formula	theory	remark	work of adhesion [J m⁻²]
two-layer NbTe₂I₂	ML-r²SCAN+rVV10	this method failed a lab check	0.238